{"compound": "Hf₂GdNaO₆", "space_group": "R3, No. 146", "method": "ML-DFT (r2SCAN)", "electron effective mass [electron masses]": 6}